{"compound": "PtCoO2(0001)/KCuO2(010) contact", "method": "ML-r2SCAN+rVV10 with HSE06 band edges", "remark": "this method failed a lab check", "Schottky barrier height for electrons [eV]": 0.69}